| Formula | Symmetry | Method | Result |
|---|---|---|---|
| Sc4CoGa | C2/c | ML-DFT (r2SCAN) | Drude plasma energy ħΩ_p 1.76 eV |
| Ra4PSn3O12 | Im-3m | ML-DFT (r2SCAN) | Drude plasma energy ħΩ_p 2.16 eV |
| Y2AuAl6Ge4 | I4/mmm | ML-DFT (r2SCAN) | Drude plasma energy ħΩ_p 3.83 eV |
| Nb₄GaSi | P4/mcc | ML-DFT (r2SCAN) | Drude plasma energy ħΩ_p 3.43 eV |
| V6Ni19Sn12B6C9 | P-4m2 | ML-DFT (r2SCAN) | Drude plasma energy ħΩ_p 2.35 eV |
| Hf2PtCu3Al2 | P3m1 | ML-DFT (r2SCAN) | Drude plasma energy ħΩ_p 3.28 eV |
| Mg₃Rh₂Si₄ | C2/m | ML-DFT (r2SCAN) | Drude plasma energy ħΩ_p 4.19 eV |
| Mg₄Pt₇Ge₆ | Im3̄m | ML-DFT (r2SCAN) | Drude plasma energy ħΩ_p 2.89 eV |
| ordered Sc₃U₂Se₂.₅S₂.₅ | R3̄m | ML-DFT (r2SCAN) | intraband plasma energy at the r2SCAN level 2.00 eV |
| CaAs₂ | P2₁/m | ML-r2SCAN+rVV10 | Drude plasma energy ħΩ_p 0.98 eV |
| La8NSb4S3 | R-3m | ML-r2SCAN+rVV10 | Drude plasma energy ħΩ_p 2.62 eV |
| Rh3B4 | R-3m | ML-DFT (r2SCAN) | Drude plasma energy ħΩ_p 4.80 eV |
| Ca₂SrAg₂Sn₂ | P6̄2m | ML-DFT (r2SCAN) | Drude plasma energy ħΩ_p 2.22 eV |
| ordered Hf₀.₅Zr₁₀.₅Zn₁₁Au₇ | P3 | ML-DFT (r2SCAN) | Drude plasma energy ħΩ_p 1.90 eV |
| SrLa₂Rh₄As₄ | Pmmm | ML-DFT (r2SCAN) | Drude plasma energy ħΩ_p 2.65 eV |
| Zr₄CAs₂Sb | P3̄m1 | ML-DFT (r2SCAN) | Drude plasma energy ħΩ_p 3.16 eV |
| Sr₂YAg₂ | C2/m | ML-DFT (r2SCAN) | Drude plasma energy ħΩ_p 2.26 eV |
| CaNiSn | C2/m | ML-DFT (r2SCAN) | Drude plasma energy ħΩ_p 3.59 eV |
| Ag₄GeTe₈AsP₂ | P1̄ | ML-r2SCAN+rVV10 | Drude plasma energy ħΩ_p 1.68 eV |
| CaMg₅Sn₆ | P2₁/c | ML-DFT (r2SCAN) | Drude plasma energy ħΩ_p 5.33 eV |
| ordered Hf₀.₅Zr₀.₅Pd₃ | P6₃/mmc | ML-DFT (r2SCAN) | Drude plasma energy ħΩ_p 2.74 eV |
| Ac3Ru2Pd | P4/mmm | ML-DFT (r2SCAN) | Drude plasma energy ħΩ_p 3.73 eV |
| AuCu3-type ThIn₃ | - | ML-r2SCAN, from the Fermi surface | ⟨ħω_p⟩ 6.22 eV |
| SrBi₆S₄ | P2/m | ML-DFT (r2SCAN) | Drude plasma energy ħΩ_p 2.21 eV |